Rough figures, taken from calculations and perturbed at random

When Ti migration by the interstitial mechanism in Y2O3 (space group Ia-3) (bixbyite, charge +2, unpaired electrons: 2) is calculated with approximate r2SCAN, the activation energy for migration (in all three dimensions) is 2.15 eV. We ran approximate r2SCAN on the 0 state of P interstitial in WSe2 (space group P63/mmc) (bulk 2H, unpaired electrons: 1) and found that its migration barrier (within the (0 0 1) plane) is 1.96 eV. We ran approximate HSE06 on Fe_Sc–V_Sc pair in charge state -3 in Sc2O3 (bixbyite, unpaired electrons: 5) and found that its migration barrier (in all three dimensions) is 2.91 eV. When Li interstitial with charge +1 in InGaZnO4 (space group P2/m) (ordered crystalline) is calculated with approximate r2SCAN, the long-range migration barrier (along [0 1 0]) is 0.32 eV. When vacancy-mediated S_O (V_O partner) in charge state 0 in HfO2 (space group P21/c) (monoclinic) is calculated with approximate r2SCAN, the hopping barrier for long-range diffusion (within the (1 0 0) plane) is 3.14 eV. When Ta interstitial in the 0 charge state in bulk 2H-MoS2 (unpaired electrons: 5) is calculated with approximate r2SCAN (remark: In r2SCAN a form with the displaced host atom further from the guest, or the host further rearranged, lies up to 0.6 eV below the lowest compact form; If the spin changes on the way, to 1 unpaired electrons, the barrier in r2SCAN could be as low as 1.76 eV; If the spin changes on the way, to 3 unpaired electrons, the barrier in r2SCAN could be as low as 1.78 eV), the kinetic barrier to long-range diffusion (within the (0 0 1) plane) is 2.64 eV. When N in interstitial configuration carrying total charge +1 in MgO (rock-salt, unpaired electrons: 2) is calculated with approximate HSE06, the energy barrier for diffusion (excluding formation) (in all three dimensions) is 3.14 eV. We ran approximate r2SCAN on substitutional Sn on the Ti sublattice diffusing with a Ti vacancy in rock-salt TiN and found that its kinetic barrier to long-range diffusion (in all three dimensions) is 3.65 eV. We ran approximate r2SCAN on P(i) with charge +5 in TiO2 (anatase) and found that its hopping barrier for long-range diffusion (in all three dimensions) is 2.46 eV. When interstitial La, q = +3 in HfSiO4 (zircon-type) is calculated with approximate HSE06, the activation energy for migration (along [0 0 1]) is 2.11 eV. We ran approximate HSE06 on Ar atom at an interstitial site with charge 0 in GaN (space group P63mc) (wurtzite) and found that its migration barrier (within the (0 0 1) plane) is 1.47 eV.